{"compound": "Fr2AgW(SH)S4", "space_group": "Pmm2", "method": "ML-GW (G₀W₀@r2SCAN)", "estimated Eg [eV]": 3.0}
{"compound": "AlPOS3", "space_group": "P-4", "method": "ML-HSE06+D3", "estimated Eg [eV]": 3.9}
{"compound": "C28H28CrCl2O6", "space_group": "P-1", "method": "ML-HSE06", "estimated Eg [eV]": 3.5}
{"compound": "BaRh4P8", "space_group": "C2/m", "method": "ML-HSE06", "estimated Eg [eV]": 0.1}
{"compound": "Mg5Ni2ZnSb2Te4", "space_group": "R3m", "method": "ML-HSE06", "estimated Eg [eV]": 0.2}
{"compound": "K6MnBi5S12", "space_group": "C2", "method": "ML-HSE06", "estimated Eg [eV]": 0.9}
{"compound": "Ag2HfSiO5", "space_group": "P2_12_12_1", "method": "ML-HSE06", "estimated Eg [eV]": 2.9}
{"compound": "C26H24Ir2O6", "space_group": "P-1", "method": "ML-HSE06", "estimated Eg [eV]": 2.6}